Compound	Space group	Functional	Electrical resistivity at 300 K [uOhm cm]
Ca2ScO4	I4/mmm	ML-GGA-PBEsol	71
Ba7Ti13Ni9Ge7	Cmcm	ML-PBEsol+SOC	154
BaRaSi	P63/mmc	ML-r2SCAN meta-GGA	137
Ti2ZrC	C2/m	ML-r2SCAN meta-GGA	59
ZrCuOs2	Fm-3m	ML-GGA-PBEsol	27.7
InW3Te3	P63/m	ML-r2SCAN meta-GGA	108
Co3In2Ga	P-6m2	ML-r2SCAN meta-GGA	28.6
Sr3Sc12Zn4Au14	P-1	ML-r2SCAN meta-GGA	101
CaSn8	P-3m1	ML-r2SCAN meta-GGA	38.3
Ag5HgAs	P4/mmm	ML-r2SCAN meta-GGA	10.9
HfAgZn14	Amm2	ML-r2SCAN meta-GGA	20.0
Nb2PtGa	Pmmm	ML-GGA-PBEsol	19.9
Ni5SiB	P4/nbm	ML-r2SCAN meta-GGA	17.4
CaAu2Ga2	I4/mmm	ML-r2SCAN meta-GGA	19.4
Cr9C7Bi2	P2	ML-GGA-PBEsol	90
V3Zn2	P-6m2	ML-r2SCAN meta-GGA	52
RuTa5Se8	I-42m	ML-PBEsol+SOC	241
Mg6PtIn2	P-62m	ML-PBEsol+SOC	15.4
MgW3	P4/mmm	ML-r2SCAN meta-GGA	18.3
CoMn2Te4	C2/m	ML-GGA-PBEsol	64
Co2TiGa	Fm-3m	ML-GGA-PBEsol	13.5
Ti6BiSb	Amm2	ML-r2SCAN meta-GGA	113
GaZr2MoN5	I-4m2	ML-r2SCAN meta-GGA	70
Y2Fe4Re2Sn3	R-3	ML-r2SCAN meta-GGA	153